According to ML-r2SCAN+U, orthorhombic Sc<sub>4</sub>Fe<sub>2</sub>SnPdO<sub>12</sub> [F222] has a m<sub>e</sub>* of 7 m0.
At the ML-r2SCAN+U level, monoclinic BiCoO(PO<sub>4</sub>) [P2<sub>1</sub>/c] shows a shear modulus of 42 GPa.
According to ML-r2SCAN, monoclinic Ni<sub>3</sub>InSnS<sub>2</sub> [P2/m] has an enthalpy of formation of -0.4 eV per atom.
At the ML-r2SCAN+rVV10 with HSE06 band edges level, a Pd(111)/LaGaO<sub>3</sub>(100) stack shows an electron barrier height of 2.6 eV.
At the ML-r2SCAN+rVV10 level, the RuO<sub>2</sub>(110)/1L-MoSe<sub>2</sub> junction shows an unrelaxed interfacial cleavage energy of 0.4 J/m^2.
According to ML-r2SCAN, Hf3Ti3N [Fd-3m] has a predicted E<sub>gap</sub> of 0.0 eV.
According to ML-r2SCAN, quasi-harmonic to first order, monoclinic Ga<sub>2</sub>Al<sub>5</sub> [C2/m] has a r²SCAN orientation-averaged coefficient of linear thermal expansion at 300 K of 21 ×10⁻⁶ K⁻¹.
According to ML-r2SCAN with HSE06's shift, amorphous Hf72Zr20Al8 oxynitride with 50% N (remark: a learned potential made the glass; this method failed a lab check) has a predicted Tauc band gap of 3.2 eV.
According to ML-r2SCAN+U+rVV10, CsLaCeTiBr8 [P-1] (at 300 K) has a lattice contribution to thermal conductivity in the isotopically pure limit of 0.5 W m-1 K-1.
At the ML-r2SCAN+U level, monoclinic Ra<sub>8</sub>FeTa<sub>6</sub>O<sub>24</sub> [C2/m] shows a m<sub>e</sub>* of 1.2 m0.
At the ML-r2SCAN level, amorphous Ti37Al26Hf22Lu15 oxide (remark: a learned potential made the glass) shows a DC dielectric constant of 18.
According to ML-r2SCAN, the (321) surface of cubic TaNb<sub>6</sub>In [Pm-3] has an electron work function of 3.8 eV.